Formula; Symmetry; System; Method; Remark; Result
Rb2KTcO4; I-4; F on O's site, in the growth that favours it most; ML-r2SCAN with HSE06 band edges; further charges may be stable; defect formation energy at mid-gap 1.4 eV
Sc3AlO6; R-3; interstitial H; an ML model of the study of a defect (r2SCAN, against HSE06's band edges); further charges may be stable; defect formation energy E_f (EF at midgap, most favorable chemical potentials) 1.4 eV
ScNi2(100)/MoO3(100) interface; -; -; ML-r2SCAN+rVV10 with HSE06 band edges; this method failed a lab check; φBn 0.1 eV
CaMg2Sb2; P-3m1; at 300 K; ML-r2SCAN+rVV10; -; isotope-pure lattice thermal conductivity (LTC) 6 W/mK
Cs4V2Se7; C2/m; -; ML-DFT-r2SCAN; -; electron effective mass m* 3 mₑ
CaCuGe2O6(110) surface; C2/c; -; ML-DFT-r2SCAN; -; surface formation energy 0.8 J/m²
MgFeGeO4; Pnma; -; ML-DFT-HSE06; -; clamped-ion dielectric permittivity ε(∞) 3.3
WSi2N4 monolayer on a PtTe2 electrode; -; -; ML-r2SCAN+rVV10 with HSE06 band edges; this method failed a lab check; φBn 1.4 eV
C8H8ZnN6O4; P21/c; -; ML-r2SCAN+rVV10; -; hole effective mass 8 mₑ
TbHf2Al; Fm-3m; (110) surface; ML-r2SCAN+rVV10; -; work function Φ 3.7 eV
SnHPO3; Cc; -; ML-r2SCAN+rVV10; -; hole effective mass 1.5 mₑ
RbKMgCl4; P4/nnc; -; ML-DD-r2SCANH with spin-orbit coupling; -; predicted band-gap energy 8.6 eV
ZnAg2SnSe2S2; P-1; -; ML-r2SCANh; -; predicted band-gap energy 1.3 eV
YTi5N4(100) surface; P-4m2; -; ML-DFT-r2SCAN; -; work function Φ 2.9 eV
film of Ni3Si on InAlAs2(001); -; -; ML-DFT-r2SCAN; -; energy per unit interface area 1.3 J/m²
K2SrTcW2O9; R3m; neutral V_O defect, O-rich; ML-DFT-r2SCAN; -; ΔEf 5.2 eV
Cd2InSbS2(010) surface; Cmc2_1; -; ML-r2SCAN+rVV10; -; surface formation energy 0.5 J/m²
CuFeCo4; P3m1; -; ML-r2SCAN, quasi-harmonic to first order; -; r2SCAN-calculated average linear thermal expansivity at T = 300 K 11 10⁻⁶/K
Y2Rh3Ge5; Ibam; germanium–rhodium anti-site defect pair, charge: 0; ML-DFT-r2SCAN; -; formation energy of a close antisite pair 1.4 eV
Sr5Si2; P6_3/mmc; -; ML-DFT-r2SCAN; -; predicted band-gap energy 0.0 eV
Sc2RuFe; Fm-3m; -; ML-r2SCAN, from the Fermi surface; -; mean free-carrier plasma frequency ωpl 4.4 eV
film of TaB on Si(001), with La segregation; -; -; ML-r2SCAN with HSE06 band edges; this method failed a lab check; φBn 0.3 eV
amorphous HfO2 with a Mo3Al overlayer, interfacial oxygen 7 nm⁻²; -; -; ML-DFT-r2SCAN; "a learned potential made the glass; this method failed a lab check"; effective workfunction Φ_eff 4.2 eV
Sr2Si; Pnma; Al on Si's site; ML-DFT-HSE06; further charges may be stable; (+1/0) defect level above the top of the valence band 0.2 eV
H6C11Br4N2O4; P-1; -; ML-DFT-r2SCAN; -; electron effective mass m* 7 mₑ
BiTbCl6; C2; -; ML-DFT-r2SCAN; -; bulk modulus B 8 GPa
Nb2AlC on H-terminated diamond(110); -; -; ML-r2SCAN with HSE06 band edges; this method failed a lab check; φBn 4.9 eV
non-crystalline Y2O3-PbO (43.8 mol% PbO, balance Y2O3); -; -; ML-r2SCAN with HSE06's shift; "a learned potential made the glass; this method failed a lab check"; predicted Tauc-plot optical bandgap 3.2 eV
CoPaO4(112) surface; I4_1/amd; -; ML-DFT-r2SCAN; -; surface formation energy 0.9 J/m²
ScGaO3; Pnma; at T = 300 K; ML-DFT-r2SCAN; -; isotope-pure lattice thermal conductivity (LTC) 5 W/mK
Hf2OsPtCo2; I-42d; -; ML-DFT-HSE06; -; predicted band-gap energy 0.0 eV
Sc2Si4O11; C2/c; at T = 300 K; ML-DFT-r2SCAN; -; isotope-pure lattice thermal conductivity (LTC) 5 W/mK